| Formula | Functional | Remark | Formation energy [eV/atom] |
|---|---|---|---|
| amorphous Si-La-Y-O-N (cation ratio Si:La:Y = 57:32:11, N/(N+O) = 0.38) | ML-r²SCAN+rVV10 | a learned potential made the glass | -2.61 |
| amorphous Ge36In26Pb38 | ML-r²SCAN+rVV10 | a learned potential made the glass | 0.09 |
| amorphous ZrLaBaAlOx (Zr:La:Ba:Al = 57:17:15:11) | ML-r²SCAN+rVV10 | a learned potential made the glass | -3.60 |
| Ga–As–Sb glass (64 at.% Ga, 4 at.% As and 32 at.% Sb) | ML-r²SCAN+rVV10 | a learned potential made the glass | 0.06 |
| amorphous Al-Hf-O-N (cation ratio Al:Hf = 56:44, N/(N+O) = 0.34) | ML-r²SCAN+rVV10 | a learned potential made the glass | -2.74 |
| amorphous Si29Te71 | ML-r²SCAN+rVV10 | a learned potential made the glass | 0.04 |
| amorphous gallium aluminum oxide (Ga₀.₇₇Al₀.₂₃O₁.₅) | ML-r²SCAN+rVV10 | a learned potential made the glass | -2.27 |
| amorphous SiBZrTiOx (Si:B:Zr:Ti = 72:13:8:7) | ML-r²SCAN+rVV10 | a learned potential made the glass | -2.99 |
| Hf–Nb–Si–B glass (58 at.% Hf, 14 at.% Nb, 11 at.% Si and 17 at.% B) | ML-r²SCAN | a learned potential made the glass | -0.26 |
| amorphous BiNbWTaOx (Bi:Nb:W:Ta = 63:17:14:6) | ML-r²SCAN+rVV10 | a learned potential made the glass | -1.96 |
| amorphous TaNbHfOx (Ta:Nb:Hf = 58:31:11) | ML-r²SCAN+rVV10 | a learned potential made the glass | -3.03 |
| amorphous tin tellurium oxide (Te/(Sn+Te) = 0.28) | ML-r²SCAN+rVV10 | a learned potential made the glass | -1.59 |
| amorphous Co–B–H (26 at.% Co, 64 at.% B and 10 at.% H, mass density 2.469 g cm⁻³) | ML-r²SCAN+rVV10 | a learned potential made the glass | 0.15 |
| amorphous Al55Si33Sc12 oxynitride with 30% N | ML-r²SCAN+rVV10 | a learned potential made the glass | -2.58 |
| amorphous Sb7Se45S48 | ML-r²SCAN+rVV10 | a learned potential made the glass | 0.08 |
| amorphous Ga–Ge–Se–S (23 at.% Ga, 30 at.% Ge, 12 at.% Se and 35 at.% S) | ML-r²SCAN+rVV10 | a learned potential made the glass | -0.34 |
| amorphous TaBaYOx (Ta:Ba:Y = 60:28:12) | ML-r²SCAN+rVV10 | a learned potential made the glass | -3.27 |
| amorphous Mo34Au44B15W7 | ML-r²SCAN | a learned potential made the glass | 0.14 |
| amorphous GaZnMgOx (Ga:Zn:Mg = 52:27:21) | ML-r²SCAN+rVV10 | a learned potential made the glass | -2.07 |
| amorphous Co–Zn–H (64 at.% Co, 29 at.% Zn and 7 at.% H, mass density 1.971 g cm⁻³) | ML-r²SCAN+rVV10 | a learned potential made the glass | 0.17 |
| amorphous Fe64Al19Y17 oxide | ML-r²SCAN+rVV10 | a learned potential made the glass | -2.66 |
| amorphous Si64In19Mo9Ge8 oxide | ML-r²SCAN+rVV10 | a learned potential made the glass | -2.59 |
| Ir–La–Ge glass (82 at.% Ir, 7 at.% La and 11 at.% Ge) | ML-r²SCAN | a learned potential made the glass | -0.07 |
| amorphous Zr-La-O-N (cation ratio Zr:La = 52:48, N/(N+O) = 0.42) | ML-r²SCAN+rVV10 | a learned potential made the glass | -2.79 |